Ti45Se16 (C2/m) by ML-r2SCAN -> plasma frequency ωp 1.36 eV
tetragonal NiPt9Ga2 intermetallic (No. 123) by ML-r2SCAN -> modulus of elasticity in shear 75 GPa
monoclinic Mo2Os2Ir5Pd intermetallic (No. 12), (001) slab by ML-RPBE -> RPBE adsorption energy of N -0.11 eV
ZrSe2 monolayer contacted by Y(10-10) by ML-r²SCAN+rVV10 with HSE06 band edges (remark: this method failed a lab check) -> ΦBn 0.33 eV
tetragonal barium tantalum oxide Ba3Ta2O7 (No. 139), (001) slab by ML-r²SCAN+rVV10 -> surface energy per unit area 0.55 J/m^2
Fm-3m PtIn2(111) on Pnma CaZrO3(010) by ML-r²SCAN+rVV10 with HSE06 band edges (remark: this method failed a lab check) -> ΦBn 1.92 eV
PbI2 monolayer contacted by Ir(111) by ML-r²SCAN+rVV10 -> unrelaxed W_sep 0.45 J/m^2
monoclinic Mg6CoAl3 intermetallic (No. 11) by ML-r2SCAN -> ΔHf 0.01 eV/atom
MoS2 monolayer contacted by VN(100) by ML-r²SCAN+rVV10 with HSE06 band edges (remark: this method failed a lab check) -> ΦBn 0.22 eV
2L-MnAs2S4 by ML-r²SCAN+rVV10 (remark: this method failed a lab check) -> separation energy per unit area 0.299 J/m^2
GaAs1−xSbx (x = 0.875)/In0.1875Al0.75Ga0.0625P heterojunction (substrate: In0.625Al0.375As(001)) by ML-HSE06+SOC (remark: this method failed a lab check) -> conduction band discontinuity ΔEc (positive if higher in In0.1875Al0.75Ga0.0625P) -0.33 eV
tetragonal Ba2SiP4 (No. 122), P-on-Si antisite (P_Si), in the growth that favours it most by ML-r²SCAN with HSE06 band edges (remark: further charges may be stable) -> formation energy with the Fermi level at midgap 0.68 eV
α-In2Se3 monolayer (octahedral In down) contacted by HfN(100) by ML-r²SCAN+rVV10 with HSE06 band edges (remark: this method failed a lab check) -> ΦBn -0.43 eV
NbN/AlGaAs2(110) interface by ML-r2SCAN -> interfacial energy σ 0.52 J/m^2
In0.9375Al0.0625P/GaAs on GaAs(001) by ML-HSE06+SOC (remark: this method failed a lab check) -> conduction band discontinuity ΔEc (positive if higher in GaAs) 0.06 eV
hexagonal Ru(10-11)/tetragonal TaO2(110) by ML-r²SCAN+rVV10 (remark: this method failed a lab check) -> work of separation per unit area 2.65 J/m^2
orthorhombic rubidium silver chloride Rb2AgCl3 (No. 62) by ML-r²SCAN+rVV10 -> ΔHf -1.77 eV/atom
Hf5Zr12Sc2In3Rh2 (P21) by ML-r2SCAN -> plasma frequency ωp 2.10 eV
monoclinic Gd2SeS2 (No. 15) by ML-r2SCAN -> ion-clamped dielectric constant (r²SCAN) 6.59
AgHgPO4 (Fdd2) by ML-r2SCAN -> estimated band gap 0.76 eV
Sc2(TeO3)3 (P63/m) by ML-r2SCAN -> CBM effective mass 1.64 m₀
rhombohedral Y(HCO2)3 (No. 160), (11-20) slab by ML-r2SCAN -> surface energy per unit area 0.49 J/m^2
orthorhombic palladium mercury telluride Pd3Hg5Te (No. 46), (100) slab by ML-r2SCAN -> work function φ 4.41 eV
cubic ZrNiSn intermetallic (No. 216), substitutional B impurity at the Sn site (B_Sn), in the growth that favours it most by ML-r²SCAN with HSE06 band edges (remark: further charges may be stable) -> formation energy with the Fermi level at midgap 3.20 eV
cubic barium magnesium tungsten oxide Ba2MgWO6 (No. 225), vacancy on the O sublattice (V_O) by ML-r²SCAN with HSE06 band edges (remark: further charges may be stable) -> trap level Et − Ev (+1/0) 3.89 eV
Hf5Sn3/Si(001) interface, with interfacial Al by ML-r²SCAN with HSE06 band edges (remark: this method failed a lab check) -> ΦBn 0.34 eV
monolayer WSe2 on RuO2(110) by ML-r²SCAN+rVV10 with HSE06 band edges (remark: this method failed a lab check) -> ΦBn 1.63 eV
Pnma MoO3(100) on P21/m HfSe3(101) by ML-r²SCAN+rVV10 with HSE06 band edges -> valence band discontinuity ΔEv (positive if higher in MoO3) -2.89 eV
rhombohedral sodium strontium titanium nitride Na3SrTiN3 (No. 148) by ML-HSE06 -> estimated band gap 2.63 eV
monoclinic strontium tin selenide Sr5SnSe6 (No. 12), (101) slab, from the bulk band edges by ML-r²SCAN+rVV10 -> E_vac − E_VBM 4.45 eV
monoclinic ZrBi2 intermetallic (No. 12) by ML-r²SCAN+rVV10 -> modulus of elasticity in shear 38.2 GPa
tetragonal TlSe(110)/hexagonal MoSe2(0001) by ML-r²SCAN+rVV10 (remark: this method failed a lab check) -> work of separation per unit area 0.28 J/m^2